According to ML-r2SCAN, a (010)-oriented Sr₃Ca₉La₆MgZn₃ surface (space group Cmm2, no. 35) has an E_vac − E_F of 2.71 eV. According to ML-r²SCAN+rVV10, C₂H₁₂MoN₆O₄ (space group P2₁/m, no. 11) has an estimated band gap of 4.01 eV. According to ML-r²SCAN with HSE06 band edges, a Mg_Ga center in BaGaSnH (space group P3m1, no. 156) (remark: further charges may be stable) has a (+1/0) level relative to the valence band maximum of 0.01 eV. At the ML-r2SCAN level, Ru3Bi on amorphous HfSiO4 (remark: a learned potential made the glass) shows an ideal work of separation with unrelaxed surfaces of 0.16 J/m^2. According to ML-r2SCAN, ZrTi2O6 (space group P1) has an estimated band gap of 3.20 eV. According to ML-r²SCAN+U and HSE06, NiV2O4(SeO3)2 (space group Amm2) has a high-frequency dielectric constant of 4.37. At the ML-r²SCAN with HSE06 band edges level, an O_F center in Cs₂AuF₆ (space group C2/m, no. 12) (optimal growth conditions for forming the defect) (remark: further charges may be stable) shows a formation energy (E_F = E_g/2) of 1.70 eV. At the ML-r2SCAN level, a (112)-oriented Be₂GeSiP₄ surface (space group I4̄, no. 82) (from the bulk band edges) shows a VBM depth below vacuum of 5.71 eV. According to ML-HSE06 with spin–orbit coupling, a MgS₀.₄₃₇₅Se₀.₃₁₂₅Te₀.₂₅/InAs heterostructure (substrate: InP(001)) (remark: this method failed a lab check) has a conduction band offset ΔE_c (positive if lower in MgS₀.₄₃₇₅Se₀.₃₁₂₅Te₀.₂₅) of -1.32 eV. According to ML-PBEsol, SmNbB₄ (space group P6/mmm, no. 191) has an electrical resistivity at 300 K of 8.6 uOhm cm. At the ML model of the study of a defect (r²SCAN+rVV10, against HSE06's band edges) level, a Sm_Cd center in ordered Cd₀.₈Zn₀.₂Te (space group R3m, no. 160) (remark: further charges may be stable) shows an E_form (mid-gap Fermi level, growth conditions favoring the defect) of 1.13 eV. According to ML-r²SCAN+rVV10, In₂Te₂AuSe₂N (space group Ama2, no. 40) has an estimated band gap of 0.15 eV. At the ML-r2SCAN level, RuIrTaSe₆ (space group Pmn2₁, no. 31) shows a conduction-band effective mass of 1.32 m0. At the ML-r2SCAN level, a (112)-oriented MgZn₅Be₄S₁₀ surface (space group Cm, no. 8) shows a specific surface energy of 0.56 J/m^2. According to ML-HSE06, Sr₂CeTaO₆ (space group C2/m, no. 12) has an estimated band gap of 2.68 eV. At the ML-r²SCAN+rVV10 level, InPdSe (space group P3m1, no. 156) shows a G of 21.6 GPa.